Output of a DFT surrogate for possibly hypothetical materials.

[an ML model of a dielectric-dependent hybrid+SOC] KTaO₃/PbZrₓTi₁₋ₓO₃ (x = 0.75) on a (001) SrTiO₃ substrate (remark: this method failed a lab check): electron barrier from the first layer into the second = 0.43 eV
[an ML model of a dielectric-dependent hybrid+SOC] β-(InₓGa₁₋ₓ)₂O₃ (x = 0.125)/β-Al₁.₂₅In₀.₂₅Ga₀.₅O₃ on a (010) β-Ga₂O₃ substrate (remark: this method failed a lab check): electron barrier from the first layer into the second = 0.98 eV
[an ML model of a dielectric-dependent hybrid+SOC] β-Al₀.₇₅In₀.₅Ga₀.₇₅O₃/β-AlₓIn₁₋ₓGaO₃ (x = 0.75) on a (010) β-Al₁.₂₅In₀.₅Ga₀.₂₅O₃ substrate (remark: this method failed a lab check): electron barrier from the first layer into the second = 0.55 eV
[an ML model of a dielectric-dependent hybrid+SOC] β-(InₓGa₁₋ₓ)₂O₃ (x = 0.125)/β-(AlₓGa₁₋ₓ)₂O₃ (x = 0.625) on a (010) β-Al₁.₂₅Ga₀.₇₅O₃ substrate (remark: this method failed a lab check): electron barrier from the first layer into the second = 1.71 eV
[an ML model of a dielectric-dependent hybrid+SOC] BaTiO₃/PbHfO₃ on a (001) SrTiO₃ substrate (remark: this method failed a lab check): electron barrier from the first layer into the second = 0.35 eV
[an ML model of a dielectric-dependent hybrid+SOC] β-Al0.5In0.25Ga1.25O3/β-Al0.5Ga1.5O3 on β-Al0.25Ga1.75O3(010) (remark: this method failed a lab check): electron barrier from the first layer into the second = 0.28 eV
[an ML model of a dielectric-dependent hybrid+SOC] β-Al₁.₂₅In₀.₂₅Ga₀.₅O₃/β-AlₓIn₁₋ₓGaO₃ (x = 0.75) on a (2̄01) β-In₀.₂₅Ga₁.₇₅O₃ substrate (remark: this method failed a lab check): electron barrier from the first layer into the second = -0.23 eV
[an ML model of a dielectric-dependent hybrid+SOC] PbZrₓTi₁₋ₓO₃ (x = 0.5)/SrSnO₃ on a (001) Ba₀.₅Pb₀.₅HfO₃ substrate (remark: this method failed a lab check): electron barrier from the first layer into the second = -0.61 eV
[an ML model of a dielectric-dependent hybrid+SOC] β-Ga2O3/β-AlGaO3 on β-Al1.25Ga0.75O3(010) (remark: this method failed a lab check): electron barrier from the first layer into the second = 1.18 eV
[an ML model of a dielectric-dependent hybrid+SOC] β-In0.5Ga1.5O3/β-Al1.25Ga0.75O3 on β-Al0.25In0.25Ga1.5O3(−201) (remark: this method failed a lab check): electron barrier from the first layer into the second = 1.11 eV
[an ML model of a dielectric-dependent hybrid+SOC] β-AlInO₃/β-(AlₓGa₁₋ₓ)₂O₃ (x = 0.625) on a (010) β-AlIn₀.₂₅Ga₀.₇₅O₃ substrate (remark: this method failed a lab check): electron barrier from the first layer into the second = 1.32 eV
[an ML model of a dielectric-dependent hybrid+SOC] NaSbO₃/LaAlO₃ on a (001) La₀.₅Bi₀.₅AlO₃ substrate (remark: this method failed a lab check): electron barrier from the first layer into the second = 2.61 eV